{"compound": "Cu3Ga4", "space_group": "No. 230", "method": "ML-r²SCAN", "interband part of Im ε(ω) at a photon energy of 3 eV": 12.3}
{"compound": "OsPtCuGa", "space_group": "No. 71", "method": "ML-r²SCAN", "interband part of Im ε(ω) at a photon energy of 3 eV": 15.4}
{"compound": "LaMgZn6Ag5Ru", "space_group": "No. 2", "method": "ML-r²SCAN", "interband part of Im ε(ω) at a photon energy of 3 eV": 10.8}
{"compound": "Ti2CaCu3", "space_group": "P-3m1", "method": "ML-r²SCAN", "interband part of Im ε(ω) at a photon energy of 3 eV": 9.0}
{"compound": "TiO2Ga", "space_group": "No. 123", "method": "ML-r²SCAN", "interband part of Im ε(ω) at a photon energy of 3 eV": 2.50}
{"compound": "CaLa3In12Cu2Ag6", "space_group": "No. 6", "method": "ML-r²SCAN", "interband part of Im ε(ω) at a photon energy of 3 eV": 12.5}
{"compound": "Zn11Ga7Si6Mo2", "space_group": "No. 183", "method": "ML-r²SCAN", "interband part of Im ε(ω) at a photon energy of 3 eV": 27.0}
{"compound": "ScAu2Cu4", "space_group": "No. 65", "method": "ML-r²SCAN", "interband part of Im ε(ω) at a photon energy of 3 eV": 10.5}
{"compound": "CaPd4Bi", "space_group": "No. 216", "method": "ML-r²SCAN", "interband part of Im ε(ω) at a photon energy of 3 eV": 11.3}
{"compound": "SrAgIn", "space_group": "No. 176", "method": "ML-r²SCAN", "interband part of Im ε(ω) at a photon energy of 3 eV": 6.61}
{"compound": "SrLaCuRu2", "space_group": "No. 127", "method": "ML-r²SCAN", "interband part of Im ε(ω) at a photon energy of 3 eV": 15.0}
{"compound": "ordered Sr1.5Ca1.5Al2In6Au", "space_group": "No. 44", "method": "ML-r²SCAN", "interband part of Im ε(ω) at a photon energy of 3 eV": 14.0}
{"compound": "Sc3RhGa2AlAg2", "space_group": "Fmmm", "method": "ML-r²SCAN", "interband part of Im ε(ω) at a photon energy of 3 eV": 12.2}
{"compound": "Sr4YAg6O3F13", "space_group": "Pm-3m", "method": "ML-r²SCAN", "interband part of Im ε(ω) at a photon energy of 3 eV": 0.438}
{"compound": "Eu2ZnSb2", "space_group": "No. 36", "method": "ML-r2SCAN+rVV10", "interband part of Im ε(ω) at a photon energy of 3 eV": 14.4}
{"compound": "CaPd2GaSb", "space_group": "P4/nmm", "method": "ML-r²SCAN", "interband part of Im ε(ω) at a photon energy of 3 eV": 5.25}
{"compound": "TiTa4Al", "space_group": "No. 123", "method": "ML-r²SCAN", "interband part of Im ε(ω) at a photon energy of 3 eV": 16.2}
{"compound": "Ba2Rh4SnSb3", "space_group": "No. 115", "method": "ML-r²SCAN", "interband part of Im ε(ω) at a photon energy of 3 eV": 6.96}
{"compound": "La3TiN4", "space_group": "No. 8", "method": "ML-r²SCAN", "interband part of Im ε(ω) at a photon energy of 3 eV": 4.43}
{"compound": "Sc3Pt7Si4", "space_group": "No. 26", "method": "ML-r²SCAN", "interband part of Im ε(ω) at a photon energy of 3 eV": 16.0}
{"compound": "Ti3IrAl2C", "space_group": "No. 227", "method": "ML-r²SCAN", "interband part of Im ε(ω) at a photon energy of 3 eV": 13.4}
{"compound": "W2VNiB3", "space_group": "No. 63", "method": "ML-r²SCAN", "interband part of Im ε(ω) at a photon energy of 3 eV": 17.3}
{"compound": "Al3Zn9Cu3Ag2", "space_group": "No. 107", "method": "ML-r²SCAN", "interband part of Im ε(ω) at a photon energy of 3 eV": 11.9}
{"compound": "CoPtGa2Te6", "space_group": "No. 11", "method": "ML-r2SCAN+rVV10", "interband part of Im ε(ω) at a photon energy of 3 eV": 12.2}